Compound & Theory & Remark & Interfacial work of separation [J m⁻²] \\
\hline
cubic La$_2$Hf$_2$O$_7$(110)/orthorhombic LaFeO$_3$(100) & ML-r2SCAN+rVV10 & this method failed a lab check & 1.14 \\
monoclinic Zn$_2$V$_2$O$_7$(110)/tetragonal Si$_3$Ge(112) [diamond structure (110)] & ML-r2SCAN+rVV10 & this method failed a lab check & 1.60 \\
cubic Ir(110)/tetragonal InGaP$_2$(001) [zincblende (100)] & ML-r2SCAN+rVV10 & this method failed a lab check & 3.67 \\
hexagonal NbSe$_2$(0001)/cubic Li$_2$S(111) & ML-r2SCAN+rVV10 & this method failed a lab check & 0.36 \\
cubic HfW$_2$(111)/cubic Nb$_3$Ge(111) & ML-r2SCAN+rVV10 & this method failed a lab check & 5.63 \\
Pm-3m FeCo(110) on P-43m Cu3VSe4(100) & ML-r2SCAN+rVV10 & this method failed a lab check & 1.49 \\
cubic BaZrO$_3$(100)/tetragonal PrOCl(001) & ML-r2SCAN+rVV10 & this method failed a lab check & 0.53 \\
tetragonal Mn$_2$Au(001)/rhombohedral Ga$_2$O$_3$(10$\bar{1}$1) & ML-r2SCAN+rVV10 & this method failed a lab check & 2.18 \\
orthorhombic Ni$_3$B(010)/tetragonal ZrAl$_3$(001), coincidence cell 2 & ML-r2SCAN+rVV10 & this method failed a lab check & 4.89 \\
tetragonal AlInP$_2$(100) [zincblende (110)]/cubic TiN(100) & ML-r2SCAN+rVV10 & this method failed a lab check & 0.92 \\
bcc Nb(111)/L10 MnPt(110) & ML-r2SCAN+rVV10 & this method failed a lab check & 3.82 \\
tetragonal Sn(100)/cubic GaP(100) & ML-r2SCAN+rVV10 & this method failed a lab check & 1.31 \\
bcc V(110)/cubic BAs(110) & ML-r2SCAN+rVV10 & this method failed a lab check & 3.67 \\
cubic Ar(110)/α-BaCu$_2$S$_2$(100) & ML-r2SCAN+rVV10 & this method failed a lab check & 0.16 \\
antifluorite Li$_2$O(111)/M'-GdTaO$_4$(001) & ML-r2SCAN+rVV10 & this method failed a lab check & 0.83 \\
P-6m2 GaSe(0001) on R-3 ZnSnF6(01-12) & ML-r2SCAN+rVV10 & this method failed a lab check & 0.14 \\